Rb3Tl(SeO4)2 [P-3m1, #164] | ML-r2SCAN | m*_DOS,h 5.6 mₑ
Sr5W3O14 [Aea2] | ML-r2SCAN | m*_DOS,h 7.4 mₑ
NaPrSi2O6 [P21/c, #14] | ML-r2SCAN | m*_DOS,h 8.9 mₑ
SrSc2S4 [Pnma, #62] | ML-r2SCAN | m*_DOS,h 1.06 mₑ
Cs2LiRh3F12 [R-3m, #166] | ML-r2SCAN | m*_DOS,h 12.1 mₑ
CsMgP [Cm, #8] | ML-r²SCAN+rVV10 | m*_DOS,h 2.43 mₑ
Ra2GdPaO6 [Fm-3m, #225] | ML-r2SCAN | m*_DOS,h 5.2 mₑ
Ga4Ge3SiSe4 [P-3m1, #164] | ML-r²SCAN+rVV10 | m*_DOS,h 0.88 mₑ
Fr3Co2F9 [C2/c, #15] | ML-r²SCAN+U | m*_DOS,h 22.1 mₑ
Fr3KRb2Sr8Ge2As10 [P21/m] | ML-r²SCAN+rVV10 | m*_DOS,h 2.67 mₑ
C2H8NBr [P21/m] | ML-r²SCAN+rVV10 | m*_DOS,h 8.1 mₑ
Ag2MnF6 [P42/mnm, #136] | ML-r2SCAN | m*_DOS,h 7.1 mₑ
AcPO3 [P21/m, #11] | ML-r2SCAN | m*_DOS,h 3.29 mₑ
B1 sodium hydride | ML-r2SCAN | m*_DOS,h 5.5 mₑ
Ge14H6N2O4 [P-1] | ML-r²SCAN+rVV10 | m*_DOS,h 1.51 mₑ
C6F14NbBiO5 [P21] | ML-r²SCAN+rVV10 | m*_DOS,h 10.1 mₑ